Machine-learning estimates, not calculations

Sr(111)/aluminium diboride-structured MgB2(10−11) interface; ML-estimated r2SCAN+rVV10 (remark: this method has passed no lab check, and failed one on pairs that react); ideal work of separation: 1.54 J/m2
CaTe(100) [Fm-3m] deposited on GeO2(10-11) [P3121]; ML-estimated r2SCAN+rVV10; ideal work of separation: 0.83 J/m2
Pnma Ni2Si(100) on P6/mmm LaZn5(0001); ML-estimated r2SCAN+rVV10; ideal work of separation: 3.34 J/m2
R-3m CaGa2As2(10-14) on I4/mmm BaO2(001); ML-estimated r2SCAN+rVV10; ideal work of separation: 0.76 J/m2
Bi2Ru2O7(111) [Fd-3m] deposited on GaSe(0001) [P-6m2]; ML-estimated r2SCAN+rVV10 (remark: this method failed a lab check: work of separation); ideal work of separation: 0.61 J/m2
LiCl(100) [Fm-3m] deposited on Sr3V2O8(01-12) [R-3m]; ML-estimated r2SCAN+rVV10; ideal work of separation: 0.68 J/m2
Pm-3m TbMg(110) on P63mc GaN(11-20); ML-estimated r2SCAN+rVV10 (remark: this method failed a lab check: work of separation); ideal work of separation: 2.48 J/m2
Re(0001)/MgB-ended aluminium diboride-structured MgB2(10−14) interface; ML-estimated r2SCAN+rVV10 (remark: this method has passed no lab check, and failed one on pairs that react); ideal work of separation: 3.34 J/m2
CuRhO2(01-12) [R-3m] deposited on ThCl4(001) [I41/amd]; ML-estimated r2SCAN+rVV10; ideal work of separation: 0.97 J/m2
BaPd(010) [Cmcm] deposited on LaZn(111) [Pm-3m]; ML-estimated r2SCAN+rVV10; ideal work of separation: 1.19 J/m2
Fm-3m Rb2PtCl6(110) on Fd-3m Si(110); ML-estimated r2SCAN+rVV10; ideal work of separation: 0.76 J/m2
BaAg5(11-21) [P6/mmm] deposited on BiO2(100) [C2/c]; ML-estimated r2SCAN+rVV10 (remark: this method failed a lab check: work of separation); ideal work of separation: 1.69 J/m2